ML estimates for real and hypothetical materials.

Compound, Functional, Density ρ [g cm⁻³]
amorphous Sb64Ta36 oxynitride with 20% N, an ML model of a learned potential, 5.87
Si20.2Ta11.7Al3.6O43.2N21.3 glass, an ML model of a learned potential, 4.51
Si27.8Y7.8O58.6N5.8 glass, an ML model of a learned potential, 2.95
GeSbSe glass (atomic ratio Ge:Sb:Se = 18:11:71), an ML model of a learned potential, 4.32